Properties predicted by machine learning (not calculations):

Task: estimate the ML-r2SCAN+U result for InReBr6 in C2.
Answer: mean electron effective mass 5.4 electron masses

Q: What does ML-r²SCAN give for Y2Sc4C3N3 in P2_1/m?
A: The shear modulus is 114 GPa.

Q: What does ML-HSE06 give for ZnAlCrS4 in P4_122?
A: The predicted band gap is 2.90 eV.

Q: What does ML-r2SCAN with hybrid band edges give for an a-Hf2Nd2O7/Ge gate stack (remark: a learned potential made the glass; this method failed a lab check; 4f levels left out)?
A: The electron barrier is 2.76 eV.

Task: estimate the ML-GGA-PBEsol result for Fe2CuGe (102) in P4/mmm.
Answer: work function 4.76 eV

Q: What does ML-r²SCAN give for LaNp4Ge8B3O24 in C2/c?
A: The hole mass is 21.1 m_e.

Task: estimate the ML-r2SCAN+rVV10 result for Ge6SeS2O3 in Pmn2_1.
Answer: shear modulus 20.0 GPa

Task: estimate the ML-r²SCAN result for Gd3C in P4/n.
Answer: resistivity at 300 K 134 μΩ cm

Task: estimate the ML-r²SCAN result for Sc5ZnB3MoPt5 in P-43m.
Answer: formation energy -0.91 eV per atom

Q: What does ML-r2SCAN+rVV10 give for Hg3CdZn4S8 in P-4?
A: The predicted band gap is 1.21 eV.

Q: What does ML-r2SCAN+rVV10 give for Mg2Ti2O5Cl2 in I4/mmm?
A: The mean electron effective mass is 1.34 electron masses.

Q: What does ML-r²SCAN give for SrRu4Sb12 in Im-3 (remark: without LO-TO splitting)?
A: The highest zone-center phonon frequency is 218 cm⁻¹.

Task: estimate the ML-BEEF-vdW, on RPBE's structures result for the (10-1) surface of BiAg3Br6 in C2.
Answer: adsorption energy of N by BEEF-vdW 2.61 eV

Q: What does ML-r2SCAN+rVV10 give for Si2O3(OH)2 in C2?
A: The hole mass is 7.5 m_e.

Q: What does ML-HSE06 give for Ac2TiO5 in Pna2_1?
A: The predicted band gap is 5.07 eV.

Task: estimate the ML model of a dielectric-dependent hybrid + SOC result for the KTa0.5Nb0.5O3/PbTiO3 heterojunction, pseudomorphic on SrTiO3(001) (remark: this method failed a lab check).
Answer: hole barrier from the first layer into the second -1.24 eV

Task: estimate the ML-r²SCAN result for InSi3NiGe3Te4 in P6_3/mmc.
Answer: resistivity at 300 K 54 μΩ cm

Q: What does ML-HSE06 give for PbBi4Se in P3m1?
A: The predicted band gap is 0.00 eV.

Task: estimate the ML-r²SCAN result for Ru3Ca in contact with a-HfO2 (remark: a learned potential made the glass).
Answer: unrelaxed work of separation 2.58 J/m²

Task: estimate the ML-r2SCAN+U result for Ba6La2Fe4O15 in Cc.
Answer: shear modulus 41.5 GPa

Q: What does ML-r²SCAN give for an IrTe2 contact to AlSb(110)?
A: The interface energy is 0.28 J/m².

Q: What does ML-r²SCAN give for CaAu8Pb2 in C2/m?
A: The plasma frequency is 4.50 eV.

Q: What does ML-r2SCAN+rVV10 with HSE06 band edges give for a film of cubic YMg(110) on TiO2(101) (I4_1/amd) (remark: this method failed a lab check)?
A: The electron barrier is 0.06 eV.

Q: What does ML-r²SCAN give for AuPd3Pt2 in P4/mmm?
A: The predicted band gap is 0.00 eV.

Q: What does ML-PBE0 give for CdTi8Ba7F48 in Fm-3m?
A: The predicted band gap is 7.73 eV.

Q: What does ML-r2SCAN+U give for AuBiF6 in P42/m?
A: The shear modulus is 18.3 GPa.

Q: What does ML-r2SCAN+rVV10 with HSE06 band edges give for Fd-3m C(100) on P-3m1 Ge2Sb2Te5(0001)?
A: The valence offset (film less substrate) is -1.25 eV.

Q: What does ML-r2SCAN with HSE06's shift give for Lu2O3-doped GeO2 glass (19.8 mol% Lu2O3) (remark: a learned potential made the glass; this method failed a lab check)?
A: The predicted Tauc gap is 4.45 eV.

Q: What does ML-HSE06 give for KV3O6(SeO3)2 (31-1) in Cm (from the bulk band edges)?
A: The ionization potential is 8.44 eV.

Q: What does ML-r2SCAN+rVV10 give for Ge24H12Sr2N4O4 in P-1?
A: The predicted band gap is 1.00 eV.

Task: estimate the ML-r²SCAN result for Ni4MoAs3 in P-31m.
Answer: predicted band gap 0.00 eV

Task: estimate the ML-HSE06 + SOC result for the In0.625Ga0.375As/Cd0.1875Mg0.8125S heterojunction, pseudomorphic on In0.1875Al0.8125Sb(001) (remark: this method failed a lab check).
Answer: electron barrier from the first layer into the second 1.12 eV